Machine-learning estimates, not calculations

Formula, Method, Work of separation [J/m²]
LaPt2(111) on top of Pb(111), ML-estimated r2SCAN+rVV10, 1.93
Ni2In3(10-10) on top of Ti8C5(0001), ML-estimated r2SCAN+rVV10, 3.82